Machine-learning estimates, not calculations

Hf(10-11) covered by ScRh3(111) was studied in ML-predicted r2SCAN+rVV10, where its work per unit area to separate the interface into two free surfaces equals 4.84 J/m^2.
Within ML-predicted r2SCAN+rVV10, Ti(10-11) covered by PtAl(111) is found to have a work per unit area to separate the interface into two free surfaces of 4.74 J/m^2.
Within ML-predicted r2SCAN+rVV10, Si2CN4(100) covered by Ca4As2O(001) is found to have a work per unit area to separate the interface into two free surfaces of 1.37 J/m^2.
Within ML-predicted r2SCAN+rVV10, the Al(111)/Sc-ended ScB2(11−21) interface (remark: this method has passed no lab check, and failed one on pairs that react) is found to have a reversible work per unit area to separate the interface into two free surfaces of 1.97 J/m^2.
Pt(001) on Mo-ended SrMoO3(001) (cubic perovskite structure) was studied in ML-predicted r2SCAN+rVV10 (remark: this method has passed no lab check, and failed one on pairs that react), where its reversible work per unit area to separate the interface into two free surfaces equals 2.56 J/m^2.
Within ML-predicted r2SCAN+rVV10, cubic LaAlO3(100) covered by HfB12(100) (remark: this method failed a lab check: work of separation) is found to have a work per unit area to separate the interface into two free surfaces of 2.36 J/m^2.
Pm-3m TbMg(100) on Pnma Pd3B(001) was studied in ML-predicted r2SCAN+rVV10, where its work per unit area to separate the interface into two free surfaces equals 3.49 J/m^2.
NiSb(10-11) covered by VIr3(100) was studied in ML-predicted r2SCAN+rVV10, where its work per unit area to separate the interface into two free surfaces equals 4.03 J/m^2.